Estimated by a model fitted to DFT

| compound | symmetry | case | theory | result |
|---|---|---|---|---|
| m-HfO2 | - | substitutional Zr on the Hf site adjacent to a H interstitial | ML-HSE06 | binding energy of the complex (Zr_Hf^{0} + H_i^{-1} -> (Zr_Hf-H_i)^{-1}, positive = bound) 0.11 eV |
| alpha-Al2O3 | R-3c | Cu on Al's site next to N on O's site | ML-predicted HSE06 | binding energy of the complex (Cu_Al^{0} + N_O^{+3} -> (Cu_Al-N_O)^{+3}, positive = bound) 2.62 eV |